Calculated results with some random noise added

monoclinic ZrO2, vanadium interstitial migration, 5+ charge state
functional: approximate r²SCAN
migration energy (E_m) parallel to [1 0 1]: 2.4 eV

ZnS, Ta_i^+2, zinc-blende, unpaired electrons: 3
functional: approximate r2SCAN
remark: If the spin changes on the way, to 1 unpaired electrons, the barrier in r2SCAN could be as low as 1.21 eV; If the spin changes on the way, to 1 unpaired electrons, the barrier in HSE06 could be as low as 1.48 eV
energy barrier for diffusion (excluding formation) (in all three dimensions): 0.87 eV

bixbyite In2O3, Al atom at an interstitial site in charge state +3
functional: approximate r2SCAN
diffusion barrier (in all three dimensions): 1.82 eV

zinc-blende InP, mobile interstitial Fe, q = +1, unpaired electrons: 3
functional: approximate r2SCAN
remark: The search reached its limit of time before it had tried every likely hop, so a lower path is likelier than usual
migration barrier (in all three dimensions): 0.6 eV

TaN (space group P-6m2), C migration by the vacancy mechanism, WC-type, on N's site, paired with a vacancy of N
functional: approximate r2SCAN
migration barrier (within the (0 0 1) plane): 5.22 eV

rock-salt MgO, Sn in interstitial configuration, q = +2
functional: approximate r2SCAN
energy barrier for diffusion (excluding formation) (in all three dimensions): 2.2 eV

GaSb (space group F-43m), 0 state of He interstitial, zinc-blende
functional: approximate HSE06
long-range migration barrier (in all three dimensions): 0 eV

AlN (space group P63mc), Pd interstitial with charge 0, wurtzite
functional: approximate r2SCAN
kinetic barrier to long-range diffusion (within the (0 0 1) plane): 1.11 eV

anatase TiO2, mobile interstitial Zr, q = +4
functional: approximate r2SCAN
migration barrier (in all three dimensions): 2.34 eV

SrTiO3 (space group I4/mcm), interstitial N atom carrying total charge +3, tetragonal
functional: approximate r2SCAN
migration enthalpy (within the (0 0 1) plane): 0.93 eV

SiC (space group P63mc), Bi migration by the vacancy mechanism, 4H, on Si's site, paired with a vacancy of Si, charge -2, unpaired electrons: 1
functional: approximate r2SCAN
rate-limiting migration barrier (within the (0 0 1) plane): 2.88 eV

Y2O3 (space group Ia-3), H in interstitial configuration in charge state +1, bixbyite
functional: approximate r2SCAN
migration barrier (in all three dimensions): 0.89 eV